Estimated by a model fitted to DFT

With estimated DFT-r2SCAN, we obtain for S migration by the vacancy mechanism in SiC (P63mc) (4H, on Si's site, paired with a vacancy of Si, charge 0) a migration barrier of 5.21 eV.